Estimates, from a fitted model

Columns: ML-estimated energy gap [electron volts]; ML-estimated Young's modulus [GPa]; ML-estimated heat conductivity [W/(m K)]
Ga0.57Se2Sn0.43Tl0.8: 1.6, 34.1, 0.495
Al0.67In1.33Se3: 2.2, 43.2, 0.90
Ge0.04Sn0.96Se: 0.9, 44.2, 1.24
K2NbAgSe4: 2.2, 19.7, 0.79
ScCoS3: 0.78, 103, 3.53
RbTaZnO4: 4.7, 65, 1.71
KTa3(SeO6)2: 4.0, 94, 2.12
RbH6C3ClN4: 5.4, 16.3, 1.45